Machine-learning estimates, not calculations

- Fm-3m La(111) on I4/mmm WSi2(101): estimated r²SCAN+rVV10 interfacial work of separation 3.22 J/m^2